According to ML-DFT (r2SCAN), the ReSi/6H-SiC(0001) metal-semiconductor junction has an interfacial energy γ of 1.99 J/m^2.
According to ML-DFT (r2SCAN), the ReSi/c-BN(110) metal-semiconductor junction has an interfacial energy γ of 3.94 J/m^2.
According to ML-DFT (r2SCAN), the Pt3Zn/CdTe(001) metal-semiconductor junction has an interfacial energy γ of 0.71 J/m^2.
According to ML-DFT (r2SCAN), the ScRu/InGaAs2(110) metal-semiconductor junction has an interfacial energy γ of -0.55 J/m^2.
At the ML-DFT (r2SCAN) level, the ScRu/ZnO(10-10) metal-semiconductor junction shows an interfacial energy γ of -2.45 J/m^2.
According to ML-DFT (r2SCAN), Pd2Si on N-terminated diamond(001) has an interfacial energy γ of 3.90 J/m^2.
According to ML-DFT (r2SCAN), the Pt3In/AlN(0001) metal-semiconductor junction has an interfacial energy γ of 1.70 J/m^2.
According to ML-DFT (r2SCAN), the HfMo2/Si(111) metal-semiconductor junction has an interfacial energy γ of 0.09 J/m^2.
At the ML-DFT (r2SCAN) level, the Hf3Si2/Ge(110) metal-semiconductor junction shows an interfacial energy γ of 0.82 J/m^2.
According to ML-DFT (r2SCAN), the NiSb/ZnO(10-10) metal-semiconductor junction has an interfacial energy γ of 1.22 J/m^2.
According to ML-DFT (r2SCAN), the Ir2Si/AlN(0001) metal-semiconductor junction has an interfacial energy γ of 1.84 J/m^2.
According to ML-DFT (r2SCAN), Nb5Si3 on β-Ga2O3(001) has an interfacial energy γ of 0.96 J/m^2.
At the ML-DFT (r2SCAN) level, Ag3Sn on BAs(110) shows an interfacial energy γ of 1.22 J/m^2.
At the ML-DFT (r2SCAN) level, the NiAl/AlN(10-10) metal-semiconductor junction shows an interfacial energy γ of 2.25 J/m^2.
At the ML-DFT (r2SCAN) level, the ZrAl3/GaSb(001) metal-semiconductor junction shows an interfacial energy γ of 1.02 J/m^2.
At the ML-DFT (r2SCAN) level, the PdCu/InGaP2(110) metal-semiconductor junction shows an interfacial energy γ of -0.18 J/m^2.
At the ML-DFT (r2SCAN) level, the RhIn/α-Ga2O3(0001) metal-semiconductor junction shows an interfacial energy γ of 1.34 J/m^2.
At the ML-DFT (r2SCAN) level, the Fe3Sn/Ge(110) metal-semiconductor junction shows an interfacial energy γ of 1.80 J/m^2.
According to ML-DFT (r2SCAN), the CuTe/ZnSe(001) metal-semiconductor junction has an interfacial energy γ of 0.56 J/m^2.
At the ML-DFT (r2SCAN) level, the Mg2Au/GaN(000-1) metal-semiconductor junction shows an interfacial energy γ of 1.13 J/m^2.
According to ML-DFT (r2SCAN), the WGe2/ZnSe(001) metal-semiconductor junction has an interfacial energy γ of 1.43 J/m^2.
At the ML-DFT (r2SCAN) level, the WIr3/Si(110) metal-semiconductor junction, with S segregated at the interface shows an interfacial energy γ of 0.16 J/m^2.
At the ML-DFT (r2SCAN) level, the CuGa2/AlGaN2(10-10) metal-semiconductor junction shows an interfacial energy γ of 1.28 J/m^2.
At the ML-DFT (r2SCAN) level, the ZrIr2/c-BN(110) metal-semiconductor junction shows an interfacial energy γ of 3.55 J/m^2.